{"formula": "IrMg3(100) surface", "sg": "Cmce", "xc": "ML-BEEF-vdW, on RPBE's structures", "energy of adsorption E_ad of sulfur at the BEEF-vdW level [eV]": -2.1}
{"formula": "Mg7Hg2", "sg": "P-3m1", "case": "(11-20) surface", "xc": "ML-RPBE", "E_ad of C using RPBE [eV]": 3.1}
{"formula": "Au7Ca2Ge(201) surface", "sg": "P-4m2", "xc": "ML-r2SCAN", "r²SCAN ΔE_ads(H) [eV]": -0.1}
{"formula": "CdCu2SiTe4(001) surface", "sg": "I-42m", "xc": "ML-RPBE", "E_ad of C using RPBE [eV]": 4.5}
{"formula": "AsCo2CsTe(001) surface", "sg": "I4mm", "xc": "an ML model of the study of adsorption in HSE06+D4 (starting from r²SCAN's structures)", "CO adsorption energy (HSE06+D4) [eV]": -0.5}
{"formula": "Mo2Hf3Co4", "sg": "C2/m", "case": "(001) surface", "xc": "ML-RPBE", "ΔE_CH3* (RPBE) [eV]": 0.1}
{"formula": "Ag3Cd2Te4(11-1) surface", "sg": "C2/c", "xc": "ML-RPBE", "ΔE_OH* (RPBE) [eV]": 0.9}
{"formula": "Ba2Cu3Ge4Hf3Sn(101) surface", "sg": "P4/nmm", "xc": "ML-RPBE", "E_ad of H using RPBE [eV]": -0.6}
{"formula": "MoTeNi", "sg": "Pnma", "case": "(210) surface", "xc": "ML-r2SCAN", "E_ads of H2O (r2SCAN) [eV]": -0.5}
{"formula": "SiTeW(01-12) surface", "sg": "R-3m", "xc": "ML-RPBE", "E_ad of N using RPBE [eV]": 0.1}
{"formula": "Y4AgSeS2", "sg": "P2/m", "case": "(001) surface", "xc": "ML-RPBE", "ΔE_CO* (RPBE) [eV]": -1.5}
{"formula": "IrMgO3(130) surface", "sg": "Cmcm", "xc": "ML-RPBE", "E_ad of H using RPBE [eV]": -0.8}
{"formula": "In2MgN4Si(102) surface", "sg": "I-42m", "xc": "an ML model of the study of adsorption in HSE06+D4 (starting from r²SCAN+rVV10's structures)", "CO adsorption energy (HSE06+D4) [eV]": -1.5}
{"formula": "AgCoGe(100) surface", "sg": "P2_1/m", "xc": "an ML model of the study of adsorption in HSE06+D4 (starting from r²SCAN's structures)", "adsorption energy of oxygen from HSE06 with the D4 dispersion correction [eV]": 1.6}
{"formula": "ordered Mg0.75Hg0.25Te(310) surface", "sg": "P-43m", "xc": "ML-RPBE", "ΔE_OOH* (RPBE) [eV]": 3.4}
{"formula": "GeMn3Ni2(10-14) surface", "sg": "P-3m1", "xc": "ML-r2SCAN", "r²SCAN ΔE_ads(H) [eV]": -0.8}
{"formula": "SbY(100) surface", "sg": "Fm-3m", "xc": "ML-RPBE", "ΔE_OH* (RPBE) [eV]": -0.3}
{"formula": "Ag2BS3", "sg": "R3m", "case": "(11-20) surface", "xc": "ML-RPBE", "E_ad of H using RPBE [eV]": -0.3}
{"formula": "Pt3Mo2", "sg": "Cmcm", "case": "(130) surface", "xc": "an ML model of the study of adsorption in HSE06 (starting from r²SCAN's structures)", "E_ads(O) from HSE06 [eV]": -1.0}
{"formula": "Hf2Pd3Zn2(20-1) surface", "sg": "C2/m", "xc": "an ML model of the study of adsorption in HSE06+D4 (starting from r²SCAN's structures)", "adsorption energy of nitrogen from HSE06 with the D4 dispersion correction [eV]": -1.6}
{"formula": "Zr2La3Si", "sg": "P63/mmc", "case": "(0001) surface", "xc": "an ML model of the study of adsorption in HSE06+D4 (starting from r²SCAN's structures)", "OH adsorption energy (HSE06+D4) [eV]": -2.5}
{"formula": "B3NiW3(113) surface", "sg": "Cmcm", "xc": "an ML model of the study of adsorption in HSE06+D4 (starting from r²SCAN's structures)", "adsorption energy of hydrogen from HSE06 with the D4 dispersion correction [eV]": -1.0}
{"formula": "GaMo(001) surface", "sg": "Pmma", "xc": "ML-r2SCAN", "r²SCAN ΔE_ads(N) [eV]": -0.4}
{"formula": "BLaPt3(111) surface", "sg": "P4mm", "xc": "ML-RPBE", "E_ad of S using RPBE [eV]": -1.5}